{"formula": "orthorhombic CuIr2O5", "sg": "Pmn21", "xc": "ML-r²SCAN", "size of the spin polarisation at Fermi level [%]": 0.9}
{"formula": "orthorhombic InAgAl4", "sg": "Cmcm", "xc": "ML-r²SCAN", "least unscreened plasma energy over polarisations [eV]": 5.82}
{"formula": "tetragonal LaGeIr4Pd2Pt2", "sg": "I4/mmm", "xc": "ML-r²SCAN", "elastic constant (C12) [GPa]": 171}
{"formula": "triclinic Sr4Al3CoGe4H4", "sg": "P1", "case": "at a temperature of 300 K", "xc": "ML-r²SCAN", "lattice thermal conductivity in 100 nm grains [W/(m K)]": 2.96}